Surrogate-model predictions

With surrogate HSE06, we obtain for the O_i defect immediately neighbouring the Li-on-Hf substitution in monoclinic HfO2 (remark: shallow levels aren't counted) a E_C − ε(-1/-3) of 3.57 eV.